ML-DFT (r2SCAN) gives tetragonal ScCu2Si2 [I4/mmm] a solar-weighted absorptance of an optically thick sample of 45.0 %.
ML-DFT (r2SCAN) gives jacutingaite (HgPt2Se3) a ρλ of 86 ×10⁻¹⁶ Ω m².
ML-r2SCAN+U shifted to the HSE06 gap predicts that tetragonal Sc2Mo3O12 [P4mm] has a theoretical maximum power conversion efficiency of a 0.5 μm thick solar cell from direct absorption of 0.1 %.
ML-r2SCAN+rVV10 shifted to the HSE06 gap gives orthorhombic Sn2LaAlTe5 [Cmc21] a direct-transition absorption coefficient α(589 nm) of 17.6 per μm.
ML-r2SCAN+rVV10 predicts that Bi3Sb2As5S15 [Pnma] (at 300 K) has a 50% thermal conductivity accumulation frequency of 24.2 cm-1.
ML-DFT (r2SCAN) gives MgSiN2 [I-42d] a magnitude of d_h of 0.03 pC/N.
ML-DFT (r2SCAN) predicts that triclinic CrIr4Pt4 [P1] has a DOS at E_F of 1.03 per eV per atom.
ML-r2SCAN+rVV10 gives the TiSi(001) (FeB structure)–Au(111) interface (remark: this method failed a lab check) a metal–substrate work of adhesion W_a (not exceeding 2σ_metal) of 2.49 J/m2.